Estimates, from a fitted model

For each compound: ML-estimated band gap [electron volts]; ML-estimated Debye temperature θ_D [K]; ML-estimated nanoindentation hardness [GPa]; ML-estimated thermal conductivity [W/(m K)]
hexagonal cerium cadmium zinc phosphide (CeCd2.94Zn0.06P3) (P63/mmc): 0.74 260 3.36 2.37
ZnS0.1Se0.9: 2.65 280 1.52 6.3
copper aluminum gallium oxide (CuAl0.76Ga0.24O2): 3.14 570 8.9 5.4
Si0.99Ge0.01: 1.11 620 9.9 64
RbInTi0.03Te2.97O8: 3.89 230 2.90 1.15
thallium indium bromide (TlInBr6): 2.35 120 0.70 0.449
K3SeH: 3.53 240 0.74 1.62
Ga8S1.72Te13.28: 1.12 200 2.08 1.06